Properties predicted by machine learning (not simulated directly):

Crystal  Functional  Remark  Electron barrier [eV]
platinum (111) contact to Mg$_3$NF$_3$ (100)  ML-r²SCAN+rVV10 with HSE06 band edges  this method failed a lab check  3.13